Values estimated by a neural network for real and hypothetical materials (not calculations).

When Sr9NiIr2C12 (C2/m) is calculated with ML-r²SCAN, the quasi-static Q_LSPR (−ε1/ε2) at 633 nm is 0.03.

When In₆Sb₅Pt₇ (P4/mmm) is calculated with ML-r²SCAN, the quasi-static Q_LSPR (−ε1/ε2) at 633 nm is 0.28.

When Ba₃VAl₃ (C2/m) is calculated with ML-r²SCAN, the quasi-static Q_LSPR (−ε1/ε2) at 633 nm is 0.05.

We ran ML-r²SCAN on Ba₃Sr₃NiAg (P3̄1c) and found that its quasi-static Q_LSPR (−ε1/ε2) at 633 nm is 0.63.